Estimated by a model fitted to DFT

body-centered cubic Mo(111)/tetragonal Ir3Si(110) stack by estimated r2SCAN+rVV10 → separation work 5.8 J m-2
antifluorite Rh2P(110)/cubic LaZn(110) stack by estimated r2SCAN+rVV10 → separation work 3.2 J m-2
Fd-3m YNi2(111) on R-3m GeSb2Te4(0001) by estimated r2SCAN+rVV10 (remark: this method failed a lab check: work of separation) → separation work 2 J m-2
cubic K2O(111)/cubic AlAs(111)B stack by estimated r2SCAN+rVV10 → separation work 1.7 J m-2
Li3PO4(110) with a Be(0001) overlayer by estimated r2SCAN+rVV10 (remark: this method failed a lab check: a work of adhesion's change between two substrates) → ideal work of separation (W_sep) 0.5 J m-2
monoclinic ZrTe3(001)/rhombohedral BaGeF6(01-12) stack by estimated r2SCAN+rVV10 (remark: this method failed a lab check: work of separation) → separation work 0.3 J m-2
orthorhombic BaPd(010)/tetragonal BaTiO3(100) stack by estimated r2SCAN+rVV10 (remark: this method failed a lab check: work of separation) → separation work 1.2 J m-2
MoN(10−11) with a Bi(0001) overlayer by estimated r2SCAN+rVV10 (remark: this method has passed no lab check, and failed one on pairs that react) → ideal work of separation (W_sep) 1.4 J m-2